ML-r²SCAN+rVV10 gives Al5Ni2Te4IrSe7 [R-3] a mh* of 1.77 m_0. ML-r²SCAN+U+rVV10 and HSE06 predicts that orthorhombic K3Ta2MoO9 [Pcca] has a static relative permittivity of 62.6.